Co2N2Nb (space group P6/mmm, #191) | ML-r2SCAN+rVV10 | plasma frequency: 2.51 eV
Ti4TeB2 (space group Pmmm) | ML-r2SCAN, from the Fermi surface | mean plasma frequency: 2.74 eV
Sr7LaBi6Br2 (space group Fm-3m) | ML-r2SCAN+rVV10 | plasma frequency: 1.71 eV
Hf10Zr5TaN2 (space group R-3m) | ML-r2SCAN meta-GGA | plasma frequency: 2.34 eV